1. IrAu2 (space group Fm-3m): ML-r²SCAN resistivity at 300 K 10.2 μΩ cm
2. MgCoB4 (space group #55): ML-PBEsol resistivity at 300 K 31.2 μΩ cm